Rough figures, taken from calculations and perturbed at random.

The approximate hybrid DFT (HSE06) value of the E_bind for neutral pair from neutral constituents (isolated defects minus complex) for the oxygen self-interstitial neighboring the oxygen self-interstitial in beta-gallia (C2/m) is 0.36 eV.
Note that the approximate DFT (r2SCAN) E(Si site, 2nd atomic layer of Si) − E(main interface site) for substitutional B on Ge or Si sites at the Si0.75Ge0.25/Si(001) interface (1.69×10¹⁴ per cm²) (remark: the alloy is an ordered stand-in) is about 0.1 eV.
For an orthorhombic disilicon dinitride oxide (110)/hexagonal CaIn2P2(0001) heterostructure, the CBO (film relative to the substrate) expected from approximate r²SCAN+rVV10 with HSE06 band edges is about 3.7 eV.
The approximate hybrid DFT (HSE06) functional places the (+2/0) level's depth below the conduction band minimum for an interstitial hydrogen atom neighboring an interstitial hydrogen atom in indium gallium zinc oxide (P2/m, an ordered alloy) (remark: at or just beyond a band edge in HSE06) at -0.14 eV.
For the metastable (0/-1) level relative to the valence band maximum for an interstitial potassium atom neighboring sulfur replacing oxygen in alpha-quartz silicon dioxide (P3_221) (remark: the host may rearrange around S_O–K_i(0); the host may rearrange around S_O–K_i(-1)), the approximate DFT (r2SCAN) value is about 5.22 eV.
Note that the approximate DFT (r2SCAN) highest TS energy among impurity hops for V_O-mediated N_O diffusion in monoclinic zirconium oxide (singly negative) is 2.92 eV.
Modelling an oxygen vacancy neighboring beryllium replacing gallium in β-gallia with approximate DFT (r2SCAN), one finds that the (+1/-1) level relative to the valence band maximum is about 2.9 eV.
Based on approximate hybrid DFT (HSE06), the E_bind for (Ca_Al–V_N)⁻² formed from Ca_Al⁻¹ + V_N⁻¹ (isolated defects minus complex) for a nitrogen vacancy neighboring calcium replacing aluminum in aluminium nitride is estimated at about 1.1 eV.
In the case of V_O-mediated C_O diffusion in hexagonal lanthanum(III) oxide (net charge 0), the highest TS energy among impurity hops from approximate hybrid DFT (HSE06) is about 0.84 eV.
The approximate DFT (r2SCAN) number for the solute partitioning energy from germanium into Si0.5Ge0.5 of tin replacing germanium or silicon at the interface of Si0.5Ge0.5 grown on (001)-oriented germanium (1.55×10¹⁴ per cm²) (remark: the alloy is an ordered stand-in) is about 0.00 eV.
Applied to substitutional Sb on Si site 1 (3 Ti, 2 Ge and 1 Si neighbors) in plane 1 of the amorphous Ti0.62(Si,Ge)0.38/Si0.5Ge0.5 interface (sample 3), approximate r²SCAN (VASP, relaxed, k points: 4, spin orbit: False) gives the ΔSBH for electrons as about 0.2 eV.
The value we adopt for the approximate PBE0 E_bind for (Zr_La–H_i)⁻² formed from Zr_La⁻¹ + H_i⁻¹ (isolated defects minus complex) of an interstitial hydrogen atom neighboring zirconium replacing lanthanum in A-lanthanum(III) oxide is 0.02 eV.
